Estimated by a model fitted to DFT

Formula  Symmetry  System  Theory  Remark  Result
α-Al2O3  R-3c  interstitial Li atom with Be substituting for Al as its nearest neighbour  ML-HSE06  shallow levels aren't counted  ε(+1/0) referenced to the valence band edge 0.71 eV
wurtzite GaN  -  complex of lanthanum at a gallium site and a hydrogen atom at an interstitial site  estimated HSE06  shallow levels aren't counted  ε(+1/-1) above the valence band maximum 2.93 eV
CuAu-I ordered InGaAs2  P-4m2  Be_Ga-Cu_Ga complex, an ordered alloy  ML-estimated HSE06  shallow levels aren't counted  -1/-2 level relative to the VBM 0.27 eV
monoclinic ZrO2  P21/c  nearest-neighbor pair of scandium at a zirconium site and sulfur on the oxygen site  estimated HSE06  shallow levels aren't counted  (+3/+1) level measured from the valence band maximum 1.69 eV